Rough figures, taken from calculations and perturbed at random

Task: estimate the approximate HSE06 result for substitutional O on the C site immediately neighbouring the O-on-C substitution in diamond.
Answer: (+1/0) level measured from the valence band maximum 1.72 eV

Q: What does approximate HSE06 give for O at a C site paired with a missing C atom in beta-SiC?
A: The energy of the +3/+2 transition above the valence band top is 1.03 eV.